{"compound": "orthorhombic Ge3Ru2Zn3", "space_group": "Cmcm", "method": "ML-DFT (r2SCAN)", "estimated energy band gap [eV]": 0.00}
{"compound": "tetragonal CdIn2HfN4", "space_group": "I-42m", "method": "ML-DFT (r2SCAN)", "estimated energy band gap [eV]": 0.93}
{"compound": "orthorhombic AgTl2I3", "space_group": "Pnma", "method": "ML-r2SCAN+rVV10", "estimated energy band gap [eV]": 2.45}
{"compound": "Sr5Hf3Ti2O15", "space_group": "Cm", "method": "ML-DFT (r2SCAN)", "estimated energy band gap [eV]": 3.05}
{"compound": "hexagonal EuZnIn3", "space_group": "P6/mmm", "method": "ML-r2SCAN+rVV10", "estimated energy band gap [eV]": 0.00}
{"compound": "Na8Be2Hg3N2O6", "space_group": "P-1", "method": "ML-r2SCAN+rVV10", "estimated energy band gap [eV]": 1.46}
{"compound": "monoclinic ordered Rb0.5Li0.5CaOF2", "space_group": "Pm", "method": "ML-r2SCAN+rVV10", "estimated energy band gap [eV]": 3.71}
{"compound": "LaSc2Si4", "space_group": "Immm", "method": "ML-DFT (r2SCAN)", "estimated energy band gap [eV]": 0.00}